Output of a DFT surrogate for materials that may not exist.

[ML-r2SCAN] Sc2ZrRh5B2 [P4/mbm], (110) surface: WF = 3.74 eV
[ML-HSE06] SiS2 [P21/c], Si on S's site (remark: further charges may be stable): (0/1−) thermodynamic transition level above the valence band edge = 2.83 eV
[ML-r2SCAN] NbS/CdZnTe2(110): interfacial energy = 0.21 J m-2
[ML-r2SCAN with HSE06's shift] GeO2-B2O3-La2O3 glass (molar ratio 88.9:8.9:2.2) (remark: a learned potential made the glass; this method failed a lab check): estimated optical band gap Eg from the Tauc plot = 5.07 eV
[ML-HSE06 + spin-orbit coupling] interface of InGaP (75% In) with In0.375Al0.5Ga0.125As0.875P0.125 on a (001) InP substrate (remark: this method failed a lab check): CBM of In0.375Al0.5Ga0.125As0.875P0.125 relative to In0.75Ga0.25P = 0.22 eV
[ML-r2SCAN] RhTi on amorphous ZrO2 (remark: a learned potential made the glass): unrelaxed interfacial separation energy per unit area = 3.29 J m-2
[ML-r2SCAN+rVV10 with HSE06 band edges] single-layer BiOI on an Au(110) electrode (remark: this method failed a lab check): n-type Schottky barrier height = -0.40 eV
[ML-r2SCAN] Sc4PtIn3 [P4/mmm]: shear modulus = 38.8 GPa
[ML-r2SCAN+rVV10] Fm-3m YSe(100) grown on Fm-3m BaF2(110) (remark: this method failed a lab check): work of separation W_sep = 0.60 J m-2
[ML-r2SCAN+rVV10] monolayer α-In2Se3 (tetrahedral In down) on Zr(0001): unrelaxed separation energy per unit area = 5.83 J m-2
[ML-r2SCAN, quasi-harmonic to first order] Mo-Ti-Al compound Mo3Ti3Al2 [Ia-3d, No. 230]: r²SCAN orientation-averaged coefficient of linear thermal expansion at 300 K = 7.1 ppm/°C
[ML-r2SCANh] Mg3MoO6 (magnesium molybdenum oxide) [R3, No. 146]: ε∞ = 4.05